# Output of a DFT surrogate for materials that may not exist (not simulated directly)

1. Li$_{12}$Nb$_4$Cu$_8$Re$_6$O$_{45}$ (space group #129): ML-r2SCAN+U and HSE06 electronic permittivity 4.1